crystal, space group, method, remark, ω_max(Γ) [cm⁻¹]
BaZn2O3, Immm, ML-r2SCANh, without LO-TO splitting, 550
Na2CaB2SO4, P3, ML-DFT-r2SCAN, without LO-TO splitting, 1502
NaPrS2, C2/c, ML-r2SCAN+rVV10, without LO-TO splitting, 268
LaAl2AuO8, Cmcm, ML-r2SCAN+U, without LO-TO splitting, 907